ML estimates for possibly hypothetical materials:

We ran ML-HSE06 on a learned potential's paths on oxygen vacancy diffusion in YSc3O6 (Ia-3) (ion charge: -2, path: the easiest) and found that its migration energy barrier is 0.80 eV. We ran ML-r2SCAN meta-GGA on Ir4RhY3 (P4/mmm) and found that its B_0 is 169 GPa.